Estimates from a network trained on simulations (not simulated directly)

We ran ML-r2SCAN+rVV10 on 2L-Hf2PS2 (remark: this method failed a lab check) and found that its W_sep is 0.324 J m⁻².
We ran ML-r2SCAN+rVV10 on 2L-NbOBr2 (remark: this method failed a lab check) and found that its W_sep is 0.226 J m⁻².
When bilayer NiGa2S4 is calculated with ML-r2SCAN+rVV10 (remark: this method failed a lab check), the W_sep is 0.271 J m⁻².
We ran ML-r2SCAN+rVV10 on bilayer PdHSe (remark: this method failed a lab check) and found that its W_sep is 0.439 J m⁻².
We ran ML-r2SCAN+rVV10 on 2L-TiTeO3(H2O) (remark: this method failed a lab check) and found that its W_sep is 0.476 J m⁻².
We ran ML-r2SCAN+rVV10 on 2L-ZrO2 (remark: this method failed a lab check) and found that its W_sep is 0.399 J m⁻².
We ran ML-r2SCAN+rVV10 on bilayer SnAs (remark: this method failed a lab check) and found that its W_sep is 0.356 J m⁻².
When 2L-Li2Sn(OH)6 is calculated with ML-r2SCAN+rVV10 (remark: this method failed a lab check), the W_sep is 0.463 J m⁻².